These calculated values have been blurred a little, so none is exact.

If you need the segregation energy from bulk GaN for Se substituting for N at the In₀.₂₅Ga₀.₇₅N/GaN(0001) heterointerface (2.85×10¹⁴/cm²), approximate HSE06 gives -0.52 eV.
The approximate r2SCAN number for the segregation energy from bulk InP of the fluorine interstitial at the interface between In₀.₅Ga₀.₅As and the InP(001) substrate (0.72×10¹⁴/cm²) is -0.14 eV.
For the hydrogen interstitial at the interface between InAs and the GaSb(001) substrate (1.33×10¹⁴/cm²), the approximate HSE06 segregation energy from bulk GaSb is 0.00 eV.
Turning to P incorporated on Ge or Si sites at the boundary between the Si₀.₅Ge₀.₅ layer and the underlying Si(111) (1.95×10¹⁴/cm²) (remark: the alloy is an ordered stand-in), the approximate r2SCAN segregation energy from bulk Si₀.₅Ge₀.₅ amounts to -0.09 eV.
